Formula  Functional  Electron barrier [eV]
Nb2O5(100) with a CuPd(110) overlayer  ML-r²SCAN+rVV10 with HSE06 band edges  0.46
Sb(0001) on BaWO4(001) (scheelite structure)  ML-r²SCAN+rVV10 with HSE06 band edges  2.57
Ta3N5(110) with a Ni(001) overlayer  ML-r²SCAN+rVV10 with HSE06 band edges  0.52
CdF2(111) with a Pd(001) overlayer  ML-r²SCAN+rVV10 with HSE06 band edges  0.91
layered boron nitride-type BN(0001) with a Re(0001) overlayer  ML-r²SCAN+rVV10 with HSE06 band edges  2.82
La2SiO5(−101) with a Ta(110) overlayer  ML-r²SCAN+rVV10 with HSE06 band edges  2.02
KMgF3(110) with an Au(111) overlayer  ML-r²SCAN+rVV10 with HSE06 band edges  4.29
LiYF4(112) with an In(101) overlayer  ML-r²SCAN+rVV10 with HSE06 band edges  3.64
Li3PO4(010) with a Fe(110) overlayer  ML-r²SCAN+rVV10 with HSE06 band edges  3.86
Au(111) on Ta2O5(111) (B-type pentoxide structure)  ML-r²SCAN+rVV10 with HSE06 band edges  1.64
MgF2(100) with a Ga(010) overlayer  ML-r²SCAN+rVV10 with HSE06 band edges  2.91
NaF(001) with an Ag(001) overlayer  ML-r²SCAN+rVV10 with HSE06 band edges  3.99
CaF2(110) with a RuAl(110) overlayer  ML-r²SCAN+rVV10 with HSE06 band edges  3.91
HfGeO4(001) with a Ni(111) overlayer  ML-r²SCAN+rVV10 with HSE06 band edges  2.09
Sr-terminated SrHfO3(010) with a Co(0001) overlayer  ML-r²SCAN+rVV10 with HSE06 band edges  2.30
AlN(11−20) with a Pd(001) overlayer  ML-r²SCAN+rVV10 with HSE06 band edges  3.46
Ta2O5(111) with a Tl(0001) overlayer  ML-r²SCAN+rVV10 with HSE06 band edges  0.78
Ba(110) on LaInO3(001) (orthorhombic perovskite structure)  ML-r²SCAN+rVV10 with HSE06 band edges  0.72
YPO4(100) with a Co(0001) overlayer  ML-r²SCAN+rVV10 with HSE06 band edges  3.66
SnO2-terminated BaSnO3(001) with a CoAl(110) overlayer  ML-r²SCAN+rVV10 with HSE06 band edges  -0.33
LaAlO3(11−20) with a Ta(110) overlayer  ML-r²SCAN+rVV10 with HSE06 band edges  1.14
MgGa2O4(001) with a Bi(0001) overlayer  ML-r²SCAN+rVV10 with HSE06 band edges  1.64
Y2Si2O7(111) with a Sb(0001) overlayer  ML-r²SCAN+rVV10 with HSE06 band edges  3.27
Cu(111) on Hf-ended SrHfO3(010) (orthorhombic perovskite structure)  ML-r²SCAN+rVV10 with HSE06 band edges  2.58